Predictions of a model fitted to DFT for real and hypothetical materials (not first-principles results)

Task: estimate the ML-r²SCAN+rVV10 with HSE06 band edges result for ML ZrS₂/As (011̄2) (remark: this method failed a lab check).
Answer: electron barrier 0.27 eV

Q: What does ML-r²SCAN give for melt-quenched amorphous tungsten-aluminum-cobalt-nitrogen (49 at.% W, 34 at.% Al, 8 at.% Co and 9 at.% N) (remark: a learned potential made the glass)?
A: The density is 12.06 g/cm³.

Q: What does ML-HSE06 give for Ca₇V₂O₁₂ [No. 5]?
A: The electronic permittivity is 3.73.

Q: What does ML-HSE06 + SOC give for the In₀.₁₈₇₅Al₀.₁₂₅Ga₀.₆₈₇₅As–Si₁₋ₓGeₓ (x = 0.3125) heterointerface (substrate: InP(001)) (remark: this method failed a lab check)?
A: The electron barrier from the first layer into the second is -0.25 eV.